{"formula": "Fr3KCl4", "sg": "Cmmm", "xc": "ML-r²SCAN+rVV10", "distance to the next valence band [eV]": 0.000}
{"formula": "Ge4H5ErN2O7S", "sg": "P21/c", "xc": "ML-r²SCAN+rVV10", "distance to the next valence band [eV]": 0.001}
{"formula": "Na3BiHg2O6", "sg": "C2/m", "xc": "ML-r²SCAN", "distance to the next valence band [eV]": 0.031}
{"formula": "AgLi4AuO4", "sg": "C2/m", "xc": "ML-r²SCAN", "distance to the next valence band [eV]": 0.492}
{"formula": "Ba3Sr2V3O13", "sg": "P-3", "xc": "ML-r²SCAN", "distance to the next valence band [eV]": 0.000}
{"formula": "Cs6YAl9Ag6F42", "sg": "C2/m", "xc": "ML-r²SCAN", "distance to the next valence band [eV]": 0.001}
{"formula": "Al2MoO6", "sg": "I-42d", "xc": "ML-r²SCAN+rVV10", "distance to the next valence band [eV]": 0.096}
{"formula": "RbNaLa2Se4", "sg": "P21/m", "xc": "ML-r²SCAN+rVV10", "distance to the next valence band [eV]": 0.002}
{"formula": "NaSmS2", "sg": "R-3m", "xc": "ML-r²SCAN", "distance to the next valence band [eV]": 0.002}
{"formula": "C5H4IClCuN", "sg": "P21/c", "xc": "ML-r²SCAN+rVV10", "distance to the next valence band [eV]": 0.001}
{"formula": "B19H15N3O2", "sg": "P-1", "xc": "ML-r²SCAN+rVV10", "distance to the next valence band [eV]": 0.034}
{"formula": "Rb3TlCr2O8", "sg": "P-3m1", "xc": "ML-r²SCAN", "distance to the next valence band [eV]": 0.603}
{"formula": "Ac(SH)S", "sg": "Pna21", "xc": "ML-r²SCAN", "distance to the next valence band [eV]": 0.024}
{"formula": "C20H39N5O7", "sg": "P1", "xc": "ML-r²SCAN+rVV10", "distance to the next valence band [eV]": 0.131}
{"formula": "Ga2SiS", "sg": "I-42d", "xc": "ML-r²SCAN", "distance to the next valence band [eV]": 0.001}
{"formula": "K6BaBr8", "sg": "Fm-3m", "xc": "ML-r²SCAN+rVV10", "distance to the next valence band [eV]": 0.000}